Output of a DFT surrogate for possibly hypothetical materials (not first-principles results)

formula  symmetry  theory  energy of formation [eV/atom]
Cs₅Ba₁₀U₃Te₂O₂₅  P1  ML-r²SCAN+U  -2.74
Sr₁₀MnPd₂N  Imm2  ML-r²SCAN+rVV10  -0.26